| formula | symmetry | system | theory | enthalpy of dissolution of the solute from its elemental form [eV] |
|---|---|---|---|---|
| carbon | P6$_3$/mmc | As as a dilute alloying solute | ML-r2SCAN+rVV10 | 6.1 |
| platinum | Fm$\bar{3}$m | Ta as a dilute alloying solute | ML-r2SCAN | -3.8 |
| alpha-tantalum metal | - | Y as a dilute alloying solute | ML-r2SCAN | 2.1 |
| elemental tin | Fd$\bar{3}$m | Ni as a dilute alloying solute | ML-r2SCAN | 1.3 |
| Ir | Im-3m | dilute Ga solute | ML-r2SCAN | -0.6 |
| fcc copper | - | La as a dilute alloying solute | ML-r2SCAN | 2.3 |
| face-centered cubic gold | - | In as a dilute alloying solute | ML-r2SCAN | -0.6 |
| face-centered tetragonal indium metal | - | Ni as a dilute alloying solute | ML-r2SCAN | 0.9 |